Values estimated by a neural network for materials that may not exist (not calculations)

With ML-GGA-PBEsol, we obtain for a Hf₂N(1 1 1) slab in I4₁/amd, No. 141 a WF of 3.78 eV.